According to ML-HSE06, the (001) I₁₀RuY₆ surface (P1̄) (from the bulk band edges) has an ionization potential of 4.3 eV.